Estimates, from a fitted model

Columns: ML-estimated band gap [eV]; ML-estimated thermal conductivity [W/(cm K)]; ML-estimated volume modulus [GPa]; ML-estimated static dielectric constant ε(0)
Ga4B2CoO10 = 3.6, 0.0436, 190, 10.4
Fm$\bar{3}$m Cs$_2$BiAgI$_5$Br = 2.0, 0.00294, 19, 12.7
P6$_3$ Ho$_3$CoGaS$_{6.79}$Se$_{0.21}$ = 1.6, 0.0131, 73, 14.8
OsHg3ClO4 = 2.1, 0.0154, 56, 10.9
InIF = 2.5, 0.0106, 19, 12.4
Al$_{0.82}$Ga$_{0.18}$As = 2.2, 0.203, 74, 10.6
R3c Ca$_3$As$_2$O$_8$ = 5.3, 0.0298, 80, 13.6
Ba$_3$Gd$_2$(PO$_4$)$_4$ = 6.7, 0.0207, 90, 10.3
Pnnm NaCaAsS$_4$ = 2.8, 0.0150, 29, 10.1
Ba$_5$Br$_{0.06}$Cl$_{1.94}$Nb$_2$O$_9$ = 4.2, 0.0162, 55, 12.4
Li2MoSeO6 = 4.1, 0.0161, 37, 8.5
MgNa2SnS4 = 2.9, 0.0160, 31, 10.4
Gd$_2$Ti$_2$Mo$_2$O$_5$ = 0.49, 0.0260, 160, 20.1
R-3c La0.7Nd0.3AlO3 = 5.8, 0.058, 190, 24.0
KNa$_3$O$_4$Pb = 2.4, 0.0181, 43, 8.8
Sb$_{1.95}$Ni$_{0.05}$S$_3$ = 1.6, 0.0114, 27, 73